Estimated by a model fitted to DFT

Compound  Symmetry  System  Functional  Remark  Result
monoclinic ZrO2  -  Cu_Zr–v_Zr complex  surrogate hybrid DFT (HSE06)  -  binding energy (positive if they attract) (Cu_Zr(-2) + v_Zr(-1) → Cu_Zr–v_Zr(-3)) 0.98 eV
HfZrO4  Pc  As on Zr's site next to F on O's site, an ordered alloy  estimated hybrid DFT (HSE06)  shallow levels aren't counted  transition level above valence band (0/-2) 4.55 eV
2H-WSe2  -  K_W–Mn_i complex  ML-estimated hybrid DFT (HSE06)  -  binding energy (positive if they attract) (K_W(-1) + Mn_i(+2) → K_W–Mn_i(+1)) 2.24 eV
monoclinic HfO2  P21/c  P_Hf–S_O complex  surrogate hybrid DFT (HSE06)  -  binding energy (positive if they attract) (P_Hf(-1) + S_O(0) → P_Hf–S_O(-1)) 1.41 eV
sapphire (Al2O3)  -  As_Al–Y_Al complex  estimated hybrid DFT (HSE06)  shallow levels aren't counted  transition level above valence band (0/-2) 5.9 eV
wurtzite AlN  P63mc  Ti_Al–Cl_i complex  ML-estimated hybrid DFT (HSE06)  -  binding energy (positive if they attract) (Ti_Al(+1) + Cl_i(0) → Ti_Al–Cl_i(+1)) 0.73 eV
alpha-quartz SiO2  P3221  C on O's site next to I on O's site  surrogate hybrid DFT (HSE06)  -  binding energy (positive if they attract) (C_O(+2) + I_O(+1) → C_O–I_O(+3)) -0.15 eV
zinc-blende InP  F-43m  S on P's site next to interstitial Cu  estimated hybrid DFT (HSE06)  -  binding energy (positive if they attract) (S_P(+1) + Cu_i(+1) → S_P–Cu_i(+2)) -0.37 eV